Crystal	Symmetry	Case	Theory	Remark	Result
Zn2TeS	I-42d	(102) surface	ML-r2SCAN	-	ionization potential 5.8 eV
In0.4375Al0.5625As0.25P0.75/Al0.5In0.5P heterojunction, (001) orientation, at the in-plane lattice constant of GaAs	-	-	ML-HSE06 + SOC	this method failed a lab check	conduction band discontinuity ΔEc (positive if higher in In0.5Al0.5P) 0.0 eV
single-layer PtSe2 contacted by In(101)	-	-	ML-r²SCAN+rVV10	-	unrelaxed work of adhesion 0.6 J m-2
Co2TiGe	Fm-3m	(100) surface	ML-r2SCAN	-	work function Φ 4.0 eV
TiMgS3	R-3	vacancy on the Mg sublattice	ML-HSE06	further charges may be stable	trap level Et − Ev (0/−) 0.5 eV
monolayer MoSi2N4 on TiC(100)	-	-	ML-r²SCAN+rVV10	-	unrelaxed work of adhesion 0.4 J m-2
Ba6Fe4Si6Ru2N3	C2/m	-	ML-r2SCAN	-	estimated electronic band gap 0.0 eV
CoMoP	Pnma	single Co ↔ Mo site swap, charge: 0	ML-r2SCAN	-	total energy change on exchanging the positions of two nearby atoms 2.4 eV
Hg0.1875Zn0.75Cd0.0625Te/Al0.8125Ga0.1875As0.1875Sb0.8125 heterojunction, (110) orientation, at the in-plane lattice constant of GaSb	-	-	ML-HSE06 + SOC	this method failed a lab check	conduction band discontinuity ΔEc (positive if higher in Al0.8125Ga0.1875As0.1875Sb0.8125) 0.2 eV
Nb3K2Cl9(001) surface	C2/m	-	ML-r2SCAN	-	ionization potential 4.8 eV
AlRh4Hf3	P4/mmm	-	ML-r2SCAN	-	plasma frequency 4.8 eV
HgRbBr3(11-20) surface	P6_3/mmc	from the bulk band edges	ML-HSE06	-	ionization potential 6.9 eV
Ag2Te2S5	Ima2	-	ML-G0W0 with spin-orbit coupling	-	estimated electronic band gap 1.1 eV
Tl2WO6	P31m	-	ML-r²SCAN+rVV10	-	shear elastic modulus 32 GPa
Co13Ni3(102) surface	Amm2	-	ML-r2SCAN	-	surface energy σ 2.5 J m-2
Nd6Sc3Ti6Si5Ru	Pmm2	-	ML-r2SCAN	4f levels left out	estimated electronic band gap 0.0 eV
Ga3TlSrO7	I-4	at 300 kelvin	ML-r2SCAN	-	isotopically pure lattice thermal conductivity 1.5 W m-1 K-1
Ru3Ca/amorphous SiO2 stack	-	-	ML-r2SCAN	a learned potential made the glass	unrelaxed W_sep 1.8 J m-2
AgIn(TeO3)BrCl	P-1	temperature: 300	ML-r2SCAN	-	κL (avg., isotopically pure, 300 K, r2SCAN-BTE) 0.9 W m-1 K-1
Ir(111) on LiYF4(112) (scheelite structure)	-	-	ML-r²SCAN+rVV10 with HSE06 band edges	-	Schottky barrier height for electrons 4.9 eV
film of YScO3(001) on MgCu2(100)	-	-	ML-r²SCAN+rVV10	this method failed a lab check	work of separation (WoS) 1.8 J m-2
Tl8Cu3Ca3	P2/m	-	ML-r2SCAN	-	estimated electronic band gap 0.0 eV
single-layer MoS2 contacted by In(101)	-	-	ML-r²SCAN+rVV10	-	unrelaxed work of adhesion 0.5 J m-2
Zr2PS	R-3m	-	ML-r2SCAN	-	shear elastic modulus 65 GPa
Al0.125Ga0.875As/Al0.9375Ga0.0625As0.9375Sb0.0625 on Si(001)	-	-	ML-HSE06 + SOC	this method failed a lab check	valence band discontinuity ΔEv (positive if higher in Al0.125Ga0.875As) 0.3 eV
Al3InCo4	P6/mmm	(10-12) surface	ML-r2SCAN	-	surface energy σ 1.8 J m-2
TaSbAu4F16	P-62m	-	ML-r²SCAN+rVV10	without LO-TO splitting	maximum zone-center phonon frequency (no LO-TO splitting) 715 cm⁻¹
RhIrCuMnMg4	R-3m	-	ML-r2SCAN	-	estimated electronic band gap 0.0 eV
amorphous Zr0.6Ge0.4O2 on 4H-SiC	-	-	ML-r²SCAN with hybrid band edges	a learned potential made the glass; this method failed a lab check	conduction band discontinuity ΔEc (positive if higher in Zr0.6Ge0.4O2) 0.6 eV
non-crystalline aluminum silicon oxynitride (Si/(Al+Si) = 0.4, N/(N+O) = 0.34)	-	-	ML-r2SCAN	a learned potential made the glass	formation energy E_f -2.3 eV/atom
Mo3Ni6TaC7(103) surface	I4/mmm	-	ML-r2SCAN	-	work function Φ 4.6 eV
GaN(10-10)–Nb2Se interface	-	-	ML-r²SCAN with HSE06 band edges	this method failed a lab check	Schottky barrier height for electrons 0.9 eV